Estimates, from a fitted model

# ML-estimated band gap [eV]; ML-estimated bulk modulus [GPa]; ML-estimated formation energy [eV per atom]
AgTaZn3S6 = 2.42 43 -0.88
Ag2Al2GeSe6 (Cc) = 2.20 40 -0.63
RbYHgSe3 = 2.44 31 -1.39
Rb4CuSb2F12 = 2.51 25 -2.59
Zn0.95S0.05O = 3.33 140 -1.81
La2FeBO6 = 2.29 160 -3.08
GaW4Se8 = 0.65 90 -0.58
Rb2NbCuTe4 = 1.44 16 -0.71